{"compound": "La-Al-Si-O glass (cation ratio La:Al:Si = 66:24:10)", "method": "ML-DFT (r2SCAN)", "remark": "a learned potential made the glass", "DC dielectric constant": 20}
{"compound": "AgNa7Hf8F48", "space_group": "P-1", "method": "ML-PBE0", "predicted bandgap [eV]": 3.9}
{"compound": "Y4Te4Se(001) surface", "space_group": "No. 12", "method": "ML-RPBE", "ΔE_H (RPBE) [eV]": 0.2}
{"compound": "RuThO4(010) surface", "space_group": "No. 13", "method": "an ML model of the study of adsorption in HSE06 (starting from r2SCAN's structures)", "ΔE_F* (HSE06) [eV]": 0.0}
{"compound": "Rh3GaCo2S8", "space_group": "No. 212", "method": "ML-hybrid DFT (HSE06)", "predicted bandgap [eV]": 1.6}
{"compound": "CrMgTeO6", "space_group": "No. 18", "system": "vacancy on the chromium sublattice", "method": "ML-hybrid DFT (HSE06)", "remark": "further charges may be stable", "donor level (+1/0) above Ev [eV]": 1.2}
{"compound": "Rb2S2", "space_group": "No. 189", "system": "substitutional chlorine impurity at the sulfur site", "method": "ML-DD-RSH-CAM", "remark": "further charges may be stable", "donor level (+1/0) above Ev [eV]": 1.6}
{"compound": "Sc3Rh4Zn", "space_group": "R-3m", "method": "ML-DFT (r2SCAN)", "heat of formation [eV/atom]": -1.0}
{"compound": "IrMn4Sr3O14", "space_group": "No. 160", "method": "ML-DFT (r2SCAN)", "bulk modulus [GPa]": 126}
{"compound": "InxGa1−xP (x = 0.625)/GaAs1−xPx (x = 0.0625) heterostructure, pseudomorphic on Ge(001)", "method": "ML-HSE06 + spin-orbit coupling", "remark": "this method failed a lab check", "CBO (GaAs0.9375P0.0625 − In0.625Ga0.375P) [eV]": 0.0}
{"compound": "V2ScK2RbSe8(0001) surface", "space_group": "No. 164", "method": "ML-DFT (r2SCAN)", "ionisation energy [eV]": 4.7}
{"compound": "Mg2Au3Sn", "space_group": "P4/nmm", "method": "ML-DFT (r2SCAN)", "predicted bandgap [eV]": 0.0}
{"compound": "vanadium diboride (10-12) [P6/mmm]/lutetium niobate (110) [C2/c] junction", "method": "ML-r2SCAN+rVV10", "remark": "this method failed a lab check", "work of separation per unit area [J m⁻²]": 1.9}
{"compound": "Co3Ca2O8", "space_group": "No. 186", "method": "ML-r2SCAN+U", "electron effective mass m* [m₀]": 8}
{"compound": "monolayer PtS2 on Cu(110)", "method": "ML-r2SCAN+rVV10 with HSE06 band edges", "remark": "this method failed a lab check", "Schottky barrier Φn [eV]": 1.0}
{"compound": "CeTiSiO5", "space_group": "P-1", "method": "ML-r2SCAN+U", "modulus of elasticity in shear [GPa]": 61}